Surrogate-model predictions for real and hypothetical materials.

ML-r2SCAN run on Hf3ZrAl2Cu12 (Pm) finished: ħω_p (intraband, unscreened) = 3.18 eV
ML-r2SCAN run on MgGa6Co5SnS16 (Pbcm) finished: polaron binding energy E_p (holes) = 39 meV
ML-r2SCAN run on ZrAl2InRu2 (R-3m) finished: spectral reflectance R(λ) at 450 nm = 45.7 %
ML-DD-r²SCANH with spin-orbit coupling run on SrBiGaTiO6 (Pm) finished: DD-r2SCANH minimum direct gap minus fundamental gap = 0.155 eV
ML-r2SCAN run on K28Co8Pd9Rh4 (C2/m) finished: best-axis ρλ = 52.5 ×10⁻¹⁶ Ω m²
ML-r²SCAN+U run on AlV2O5 (P-1) finished: maximum on-site magnetic moment = 1.43 μB
ML-r2SCAN run on Mo3Sb2 (P4/mbm) finished: ε_2 at 0.5 eV excluding the intraband (Drude) term = 58
ML-r²SCAN+rVV10 shifted to the HSE06 gap run on KNbSe2 (R32) finished: photon energy at which the direct absorption coefficient reaches 10 μm⁻¹ = 1.56 eV